| formula | space group | functional | result |
|---|---|---|---|
| ScAl5Zn3Cu | I41/amd | ML-DFT (r2SCAN) | C66 54.1 GPa |
| Mg2CoTa2O8 | C2/c | ML-r2SCAN+U | predicted slope of Eg versus the natural logarithm of volume 3.10 eV |